Learned estimates of DFT results for possibly hypothetical materials (not calculations).

A N monovacancy in Mg₃InN₃ (Ima2, No. 46) was studied in ML-DD-RSH-CAM (remark: further charges may be stable), where its acceptor ionization energy (0/-) equals 2.54 eV.
Within ML-r²SCAN with HSE06 band edges, Pb on Si's site in Na3GeTaSi3O12 (Ia-3) (remark: further charges may be stable) is found to have an acceptor ionization energy (0/-) of 3.81 eV.
Substitutional Li on the Zn site in YZnAsO (P4/nmm, No. 129) was studied in ML-r²SCAN with HSE06 band edges (remark: further charges may be stable), where its acceptor ionization energy (0/-) equals 0.00 eV.
Within ML-DD-RSH-CAM, substitutional Nb on the W site in Li₄WO₅ (P1̄, No. 2) (remark: further charges may be stable) is found to have an acceptor ionization energy (0/-) of 2.36 eV.
P vacancy in Rb3Ag3P2 (R-3m) was studied in ML-DD-RSH-CAM (remark: further charges may be stable), where its acceptor ionization energy (0/-) equals 2.23 eV.
Within ML-DD-RSH-CAM, Se on Te's site in Zn5TeSe4 (I-4) (remark: further charges may be stable) is found to have an acceptor ionization energy (0/-) of 2.63 eV.
Within ML-HSE06, substitutional Ni on the Pt site in Pt₂V₈O₁₅ (C2/c, No. 15) (remark: further charges may be stable) is found to have an acceptor ionization energy (0/-) of 0.87 eV.
Within ML-HSE06, substitutional Al on the Si site in ZnGa₂SiAs₄ (I4̄2m, No. 121) (remark: further charges may be stable) is found to have an acceptor ionization energy (0/-) of 0.02 eV.
Substitutional Ge on the P site in Be₃Sb₂P₄ (P1̄, No. 2) was studied in ML-DD-RSH-CAM (remark: further charges may be stable), where its acceptor ionization energy (0/-) equals 0.03 eV.
Substitutional N on the Te site in ordered Mg₀.₄Cd₀.₂Zn₀.₄Te (I4̄m2, No. 119) was studied in ML-HSE06 (remark: further charges may be stable), where its acceptor ionization energy (0/-) equals 0.12 eV.
Within ML-HSE06, substitutional As on the O site in CaFe2O4-type SrIn₂O₄ (remark: further charges may be stable) is found to have an acceptor ionization energy (0/-) of 2.49 eV.
O vacancy in HfTiSiGeO8 (Cm) was studied in ML-r²SCAN with HSE06 band edges (remark: further charges may be stable), where its acceptor ionization energy (0/-) equals 3.95 eV.
Substitutional Li on the Ca site in CaPdTe (F4̄3m, No. 216) was studied in ML-HSE06 (remark: further charges may be stable), where its acceptor ionization energy (0/-) equals 0.02 eV.
Cr on Ge's site in Al3Sn2Si3Ge6 (I-43m) was studied in ML-HSE06 (remark: further charges may be stable), where its acceptor ionization energy (0/-) equals 0.26 eV.
Within ML-DD-RSH-CAM, substitutional Cr on the Ga site in ordered GaSb₀.₇₅As₀.₂₅ (P4̄3m, No. 215) (remark: further charges may be stable) is found to have an acceptor ionization energy (0/-) of 0.20 eV.
Substitutional Cr on the Sb site in BaSbO₂Cl (Cmcm, No. 63) was studied in ML-DD-RSH-CAM (remark: further charges may be stable), where its acceptor ionization energy (0/-) equals 2.58 eV.